Q: What does ML-r2SCAN+rVV10 give for GaO9Sc2VZr in Cm?
A: The formation enthalpy is -3.2 eV/atom.

Q: What does ML-r2SCAN give for the Sc2Sb/GaSb(110) interface?
A: The interfacial energy per unit area (γ_int) is -0.1 J/m^2.